Estimates for ideal, clean interfaces

Q: What does ML-estimated r2SCAN+rVV10 give for the Sr₂Nb₂O₇(010) (Cmc2₁)/ZnF₂(100) (P4₂/mnm) interface?
A: The W_sep is 0.8 J m-2.

Q: What does ML-estimated r2SCAN+rVV10 give for the Nb₃Ge(110) (Pm3̄n)/Cr₂AlC(101̄0) (P6₃/mmc) interface?
A: The W_sep is 3.7 J m-2.

Task: estimate the ML-estimated r2SCAN+rVV10 result for the Ti₃O(101̄0) (P3̄1c)/ScSi(010) (Cmcm) interface.
Answer: W_sep 2.4 J m-2

Task: estimate the ML-estimated r2SCAN+rVV10 result for the TaNi₂(112) (I4/mmm)/Mo₃Ge(100) (Pm3̄n) interface.
Answer: W_sep 4.8 J m-2

Q: What does ML-estimated r2SCAN+rVV10 give for the Pm(0001) (P6₃/mmc)/TiAl(101) (P4/mmm) interface?
A: The W_sep is 2.7 J m-2.

Task: estimate the ML-estimated r2SCAN+rVV10 result for the Ta₂C(011̄1) (P3̄m1)/LaPd₃(100) (Pm3̄m) interface.
Answer: W_sep 3.8 J m-2

Task: estimate the ML-estimated r2SCAN+rVV10 result for the Co₂MnAl(100) (Fm3̄m)/Ag(100) (Fm3̄m) interface.
Answer: W_sep 3.1 J m-2

Q: What does ML-estimated r2SCAN+rVV10 give for the LaB₆(111) (Pm3̄m)/Ni(100) (Fm3̄m) interface?
A: The W_sep is 3 J m-2.